At the ML-r2SCAN+rVV10 with HSE06 band edges level, a Cu(110) contact to single-layer MoSe2 (remark: this method failed a lab check) shows a barrier height ΦBn of 0.59 eV.

According to ML-DFT-r2SCAN, rhombohedral Ta3Mn2Ni20Pt15 (R-3m, No. 166) has a plasma frequency ωp of 3.09 eV.

According to ML-r2SCAN+rVV10, tetragonal BaCu2O2(100) covered by hexagonal BeO(11-20) (remark: this method failed a lab check) has a work per unit area to separate the interface into two free surfaces of 1.02 J m-2.

According to ML-r2SCAN+U, a (10-11)-oriented surface of rhombohedral Sc3TiO6 (R-3, No. 148) (from the bulk band edges) has an ionisation energy of 3.78 eV.

At the ML-r2SCAN+rVV10 level, a-Hf0.5Al0.36Ba0.14O1.68 (remark: a learned potential made the glass) shows an E of 116 GPa.

According to ML-DFT-r2SCAN, Ti12Ga15Ge3C4 (P4/mmm) has a predicted energy gap of 0.00 eV.

At the ML-r2SCAN+rVV10 with HSE06 band edges level, P63/m AcCl3(10-10) on P-3m1 CaMg2Sb2(0001) shows a hole barrier from the film into the substrate of -4.76 eV.

According to ML-DFT-r2SCAN, a (201)-oriented surface of monoclinic CuZn2O3 (C2/m, No. 12) (from the bulk band edges) has an ionisation energy of 5.03 eV.

According to ML-HSE06 + spin-orbit coupling, AlAs0.1875P0.8125/GaAs0.25P0.6875Sb0.0625 on In0.25Al0.75P(110) (remark: this method failed a lab check) has a hole barrier from the first layer into the second layer of -0.77 eV.

At the ML-r2SCAN+rVV10 with HSE06 band edges level, the hexagonal Ru(10-10)/half-Heusler ZrCoBi(110) interface (remark: this method failed a lab check) shows a barrier height ΦBn of 0.52 eV.

At the ML-DFT-r2SCAN level, triclinic UZn3Ni3S3O6 (P-1, No. 2) shows an average electron effective mass of 9.1 m0.

According to ML-r2SCAN+rVV10, the (001) surface of Na6Bi8Sb4S21 (P-1) has a surface energy σ of 0.32 J m-2.